According to an ML model of a learned potential, amorphous Ga$_{10}$Ge$_{4}$Te$_{41}$Se$_{6}$S$_{39}$ has a density of 4.39 g/cc. According to an ML model of a learned potential, amorphous As63Mg27Ti10 oxide has a density of 3.60 g/cc. According to an ML model of a learned potential, amorphous Mn35Y27Se25Ti13 oxide has a density of 4.09 g/cc. According to an ML model of a learned potential, amorphous Si58Al24Y18 oxynitride with 20% N has a density of 3.13 g/cc.